# Surrogate-model predictions (not simulated directly)

Calculations on orthorhombic RuGa<sub>2</sub>(010)/TeS<sub>2</sub>(110) (P4<sub>1</sub>2<sub>1</sub>2) with ML-r2SCAN+rVV10 (remark: this method failed a lab check) yield a work of separation of 1.39 J m-2. With ML-r2SCAN, we obtain for AlHf<sub>8</sub> (I4/mmm, no. 139) an electron-phonon resistivity at 300 K of 80 micro-ohm cm. Calculations on Li<sub>2</sub>N<sub>6</sub>H<sub>4</sub>O<sub>8</sub>Te<sub>2</sub>·2H<sub>2</sub>O (P-1, no. 2) with ML-r2SCAN+rVV10 yield a m<sub>h</sub> of 9.4 m_e. With ML-r2SCAN, we obtain for Zr<sub>2</sub>CaS<sub>4</sub> (P2/m, no. 10) a bulk modulus K of 66 GPa. Calculations on indium substituting for silicon (InSi) in ZnCu<sub>2</sub>SiSe<sub>2</sub>S<sub>2</sub> (C2, no. 5) with ML-r2SCAN with HSE06 band edges (remark: further charges may be stable) yield an E(0/-) - E<sub>VBM</sub> of 0.11 eV. Calculations on amorphous Si42Al35La23 oxide with ML-r2SCAN+rVV10 (remark: a learned potential made the glass) yield an energy of formation of -3.26 eV atom⁻¹. Calculations on Zr3Ge2SiO12 (P2/m) with ML-r2SCAN yield a bulk modulus K of 233 GPa. With ML-r2SCAN+rVV10 with HSE06 band edges, we obtain for cubic HoNiSb(110) with a cubic NaCl(110) overlayer (remark: 4f levels left out) an E<sub>v</sub>(NaCl) - E<sub>v</sub>(HoNiSb) of -5.36 eV. Calculations on a tetragonal TaO<sub>2</sub>(100) contact on tetragonal BaS<sub>3</sub>(001) with ML-r2SCAN+rVV10 with HSE06 band edges (remark: this method failed a lab check) yield an electron injection barrier of 0.84 eV. Calculations on cubic FeSi(100) with an orthorhombic MgSiN<sub>2</sub>(120) overlayer with ML-r2SCAN+rVV10 with HSE06 band edges yield an E<sub>v</sub>(MgSiN<sub>2</sub>) - E<sub>v</sub>(FeSi) of -1.74 eV. With ML-r2SCAN+rVV10 with HSE06 band edges, we obtain for orthorhombic AlGaN<sub>2</sub>(010) [wurtzite (10-10)] with a rhombohedral KPrO<sub>2</sub>(10-14) overlayer, coincidence cell 3 (remark: 4f levels left out) an E<sub>v</sub>(KPrO<sub>2</sub>) - E<sub>v</sub>(AlGaN<sub>2</sub>) of -0.77 eV. Calculations on amorphous boron lanthanum oxynitride (La/(B+La) = 0.43, N/(N+O) = 0.31) with ML-r2SCAN with HSE06's shift (remark: a learned potential made the glass; this method failed a lab check) yield an estimated optical gap E<sub>opt</sub> from Tauc extrapolation of 4.24 eV. Calculations on the (010) surface of SrSeCu (Cmcm) with ML-r2SCAN yield an adsorption energy of CO calculated with the r²SCAN functional of -0.62 eV. With ML-r2SCAN, we obtain for a dilute solid solution of barium in V (Im-3m, no. 229) a heat of solution with respect to the pure elemental solute of 5.44 eV. With ML-r2SCAN+rVV10, we obtain for NbOsTe<sub>4</sub> in bilayer form (remark: this method failed a lab check) a work of separation of 0.374 J m-2. Calculations on γ-SmB3O6 with ML-r2SCAN (remark: 4f levels left out) yield an estimated bandgap energy of 6.08 eV. With ML-r2SCAN+rVV10, we obtain for a-Zr<sub>0.14</sub>Ge<sub>0.1</sub>Te<sub>0.76</sub> (remark: a learned potential made the glass) a mass density ρ<sub>m</sub> of 5.46 g/cm³. Calculations on SrGe<sub>2</sub>O<sub>5</sub> (C2/c, no. 15) with ML-r2SCAN yield an ion-clamped dielectric constant of 3.55. Calculations on ZnTe/Ga<sub>0.9375</sub>In<sub>0.0625</sub>Sb, pseudomorphic on InP(001) with ML-HSE06 with spin–orbit coupling (remark: this method failed a lab check) yield an E<sub>c</sub>(In<sub>0.0625</sub>Ga<sub>0.9375</sub>Sb) - E<sub>c</sub>(ZnTe) of -0.58 eV. With ML-r2SCAN+rVV10 with HSE06 band edges, we obtain for Cr(110) on top of LiF(110) (rock salt structure) an electron injection barrier of 5.23 eV. Calculations on Sn<sub>2</sub>InMg<sub>2</sub>LaO<sub>8</sub>F<sub>2</sub> (C2/c, no. 15) with ML-HSE06 yield an estimated bandgap energy of 4.17 eV. Calculations on cubic Au(100)/tetragonal InGaP<sub>2</sub>(001) [zincblende (100)] with ML-r2SCAN+rVV10 (remark: this method failed a lab check) yield a work of separation of 1.72 J m-2. Calculations on tetragonal TiAl<sub>3</sub>(101)/tetragonal AgIn<sub>5</sub>Se<sub>8</sub>(001) with ML-r2SCAN+rVV10 (remark: this method failed a lab check) yield a work of separation of 1.90 J m-2. With an ML model of a dielectric-dependent hybrid with spin–orbit coupling, we obtain for β-Ga<sub>1.25</sub>Al<sub>0.75</sub>O<sub>3</sub>/β-Ga<sub>1.75</sub>In<sub>0.25</sub>O<sub>3</sub>, pseudomorphic on β-Al<sub>0.75</sub>Ga<sub>1.25</sub>O<sub>3</sub>(001) (remark: this method failed a lab check) an E<sub>v</sub>(β-Al<sub>0.75</sub>Ga<sub>1.25</sub>O<sub>3</sub>) - E<sub>v</sub>(β-In<sub>0.25</sub>Ga<sub>1.75</sub>O<sub>3</sub>) of -0.12 eV.